Estimates, from a fitted model

# ML-estimated band gap [eV]; ML-estimated point of fusion [K]; ML-estimated Young's modulus [GPa]
Ag0.928Na2.07Y0.25Dy0.75Cl6: 4.52 724 25.0
Dy2CdTe4: 1.13 1519 43.0
TiP2Cd: 1.13 1305 76
Na2Nb4Te4O19: 3.57 1271 92
GaS0.8Se0.2: 2.48 1254 53
Er2Si2Te7: 0.93 1232 39.8
Er3AlFeS7 (No. 173): 1.45 1647 87
SrLiF3: 11.03 1239 111
Hf0.8Zr0.2S3: 2.02 1551 66
RbSe2NO4F2 (No. 14): 3.73 520 25.2
Rb0.95Cs0.05Tb2Ag3Te5: 1.24 1249 44.9
Bi4PtS4O4 (No. 12): 0.86 1084 76
In0.9Ga0.1As0.6P0.4: 0.86 1188 79
NaHZrN2: 2.90 1331 105
HgGa2SSe3: 2.18 1178 55
SrMgZrTiO6: 3.59 2230 248
Ho2Si2S7: 3.09 1466 67
SeO2Cl2 (No. 166): 3.61 285 16.1
Sr2CuGe2O7: 2.98 1708 98
ErNi0.96Sb0.97Bi0.03: 0.14 1774 144
V4GaTeSe8: 0.11 1278 78
EuCd2As0.1P1.9: 1.20 1377 86
Li0.9Na0.1InP2O7: 5.39 1426 102
CoCr2TeS8: 0.94 1026 71